Please note that all values here are machine-learned estimates of the indicated method's results, not actual calculations or measurements. Some random noise has been added.

Checked the surrogate HSE06 binding energy E$_{b}$ for neutral defects (positive = bound) for the ($\mathrm{Si_{N}}$ + $\mathrm{Ru_{i}}$) complex in alpha-gallium mononitride and got about 3.58 eV.
The entry for a complex of an interstitial S atom and S incorporated on the As sublattice in CuAu-I ordered InGaAs2 (No. 115, ordered alloy) records the surrogate HSE06 pairing energy (positive if bound) for neutral pair from neutral constituents as 0.2 eV.
Checked the surrogate HSE06 binding energy (positive if they attract) (between neutral defects) for interstitial hydrogen complexed with sulfur at the oxygen position in quartz-type GeO2 and got 0.0 eV.
For the relaxed interfacial work of separation for the Ag(111)-on-TiN(110) (rock salt structure) interface carrying 7.3e14 atoms/cm² of N (remark: not checked against measurements), the surrogate r2SCAN value is 1.0 J/m².
System: a layer of Mo(110) on a substrate of Ti-terminated PbTiO3(100) (tetragonal perovskite structure) with 4.6 atoms of C per square nanometre sandwiched between them (remark: this method failed a lab check: a work of adhesion's change between two substrates); functional: surrogate r2SCAN+rVV10; separation energy per unit area (after relaxation, impurity kept on the side that minimizes the energy): about 1.1 J/m².
Q: What is the surrogate r2SCAN work of separation (relaxed, with the impurity staying on whichever surface gives the lower energy) for an overlayer of Sb(0001) on B-terminated ScB2(11-21) (aluminium diboride structure) with N at a dose of 1.1e15 cm^-2 at the buried interface (remark: not checked against measurements)? A: 0.20 J/m².
As for Se on O's site next to interstitial N in theta-Al2O3 (C2/m), the binding energy (positive if they attract) (between neutral defects) with surrogate HSE06 comes out at 0.05 eV.
For a complex of one vacancy and three Zn and one Se on adjoining lattice sites in diamond cubic Si (Fd-3m), the surrogate HSE06 total binding energy (neutral cluster relative to all its separate neutral parts, positive if bound) is about 8.1 eV.
For a Si-for-As substitution next to a Sb-for-Ga substitution in CuAu-I ordered InGaAs₂ (ordered alloy phase), the surrogate HSE06 binding energy Eb (energy released on pairing) for neutral pair from neutral constituents is 1.59 eV.
Our surrogate HSE06 estimate of the pairing energy (energy cost of separating the pair) for neutral pair from neutral constituents for a vacancy of Si next to S on Ge's site in zinc-blende SiGe (F-43m, an ordered alloy) is about 2.82 eV.
For a system consisting of Pt at an interstitial site at an interface site in the NbGe2/Si(111) stack (remark: an idealized interface), the surrogate r2SCAN segregation energy (negative when the best interface site is more stable than a site inside the semiconductor) is -2.6 eV.
In the surrogate r2SCAN description of LaGe (relaxed from COD 7222537) on Si(111) with Pt at an interstitial site at the interface (remark: an idealized interface), the segregation energy (energy change on moving the dopant from inside the semiconductor to its most stable interface site) is about -2.5 eV.
Q: What is the surrogate r2SCAN+rVV10 relaxed interfacial work of separation for Cr(110) bonded to Zr-terminated Zr2SnC(0001) (211 MAX structure) with H impurities at 1.3e15 cm⁻² in between (remark: this method has passed no lab check, and failed one on pairs that react)? A: 3.16 J/m².
The entry for the Zn interstitial next to a Se-on-O substitution in C-type Sc₂O₃ records the surrogate HSE06 complex binding energy (neutral defects, isolated defects minus complex) as 0.7 eV.
This section concerns Te on O's site next to interstitial O in rutile SnO2 (P42/mnm), whose Eb (isolated defects minus complex) for neutral pair from neutral constituents in surrogate HSE06 is 2.7 eV.
For a system consisting of Sr on a lattice site next to Cl on a lattice site in diamond-cubic germanium (No. 227), the surrogate HSE06 binding energy for neutral pair from neutral constituents (> 0 is attractive) is about 2.9 eV.
Note that the surrogate r2SCAN+rVV10 relaxed film-substrate work of separation for Nb(110) bonded to SrO-terminated SrTiO3(001) (cubic perovskite structure) with S at a coverage of 2/3 ML in between (remark: this method failed a lab check: a work of adhesion's change between two substrates) is 0.7 J/m².
